{"compound": "MgKRbI4", "space_group": "I4mm, tetragonal", "method": "ML-HSE", "predicted band-gap energy [eV]": 4.01}
{"compound": "SnCrRbSe4", "space_group": "Pm, monoclinic", "method": "ML-HSE", "predicted band-gap energy [eV]": 1.30}
{"compound": "Pb5Ir2Sn3O20", "space_group": "P6_3cm, hexagonal", "method": "ML-DD-RSH-CAM with spin-orbit coupling", "predicted band-gap energy [eV]": 1.43}
{"compound": "Cd2RbBr5", "space_group": "P2_1/m, monoclinic", "method": "ML-G0W0 with spin-orbit coupling", "predicted band-gap energy [eV]": 4.72}